Machine-learning estimates, not calculations

{"formula": "cubic Sc3InN(100)/trigonal ZrSe2(0001)", "xc": "estimated r2SCAN+rVV10", "remark": "this method failed a lab check: work of separation", "ideal work of separation [J m⁻²]": 1.49}
{"formula": "monoclinic Co2Al9(101)/tetragonal Hf2Si(211)", "xc": "estimated r2SCAN+rVV10", "ideal work of separation [J m⁻²]": 3.36}
{"formula": "C40 TaGe2(0001)/tetragonal TiAl(101)", "xc": "estimated r2SCAN+rVV10", "ideal work of separation [J m⁻²]": 3.96}
{"formula": "tetragonal GeO2(110)/cubic ZnSe2(110)", "xc": "estimated r2SCAN+rVV10", "ideal work of separation [J m⁻²]": 1.02}
{"formula": "hexagonal YB2(11-20)/orthorhombic NaAlF4(010)", "xc": "estimated r2SCAN+rVV10", "remark": "this method failed a lab check: work of separation", "ideal work of separation [J m⁻²]": 0.64}
{"formula": "P63/mmc Ti2GaN(0001) on Pm-3m Cu3Au(110)", "xc": "estimated r2SCAN+rVV10", "ideal work of separation [J m⁻²]": 4.07}
{"formula": "double perovskite Ca3WO6(001)/rhombohedral SrCN2(01-12)", "xc": "estimated r2SCAN+rVV10", "ideal work of separation [J m⁻²]": 0.89}
{"formula": "tetragonal MnPd(101)/hexagonal Ru(10-10)", "xc": "estimated r2SCAN+rVV10", "ideal work of separation [J m⁻²]": 3.86}
{"formula": "I4/mmm Ca4As2O(101) on F-43m ZnTe(100)", "xc": "estimated r2SCAN+rVV10", "ideal work of separation [J m⁻²]": 0.97}
{"formula": "Pm-3m PbTiO3(100) on R-3 BiI3(01-12)", "xc": "estimated r2SCAN+rVV10", "ideal work of separation [J m⁻²]": 0.33}
{"formula": "Fd-3m TiW(100) [bcc (100)] on P63/mmc AuSn(10-11)", "xc": "estimated r2SCAN+rVV10", "ideal work of separation [J m⁻²]": 3.42}
{"formula": "hexagonal TiB2(10-11)/β-PbF2(111)", "xc": "estimated r2SCAN+rVV10", "remark": "this method failed a lab check: work of separation", "ideal work of separation [J m⁻²]": 1.04}